Estimates, from a fitted model

# ML-estimated temperature of fusion [K]; ML-estimated room-temperature thermal conductivity [W/(cm K)]; ML-estimated formation enthalpy [eV/atom]; ML-estimated bulk modulus [GPa]
La5NO12Si, 1981 0.0174 -3.30 113
Sc6Se5, 1912 0.054 -1.68 80
Ru0.5Nb0.2N0.5O1.8, 1053 0.0390 -1.16 96
K3SmBr6, 938 0.0072 -2.11 13.3
BiTi, 1398 0.0392 -0.38 72
SrCl2O6, 626 0.0169 -0.87 28.5
ZrSi4NiAgRu2, 1638 0.111 -0.59 174
Sr2Cu (space group Pnma), 791 0.225 -0.04 18.4
Al2Ce3Li2I9Cl8, 751 0.0060 -1.84 15.8
Ba2P3S20, 742 0.0099 -0.62 16.9
CsTlO2, 1235 0.0171 -1.13 74
PtBr2, 677 0.0378 -0.32 18.6
Li5Si2, 1044 0.190 -0.25 33.6
PtAu (space group Pnma), 1574 1.07 0.02 224
GaAuF6, 709 0.0264 -1.90 29.0
Os2InGd6, 1363 0.0400 -0.34 63
Zr2Yb2O7, 2542 0.0251 -3.76 182
BrCl (space group P2_1/c), 218 0.0121 -0.12 7.5
KSmGeS4 (space group P21), 1264 0.0120 -1.47 26.5
KLi2F3 (space group Pbcn), 979 0.0366 -3.13 43.5
CuAl3Y2, 1491 0.207 -0.53 83
H4PrRb, 987 0.0237 -0.51 23.7
Dy26Ir8Se9, 1719 0.0328 -1.19 83
Pr26Rh8In9, 1078 0.0156 -0.60 52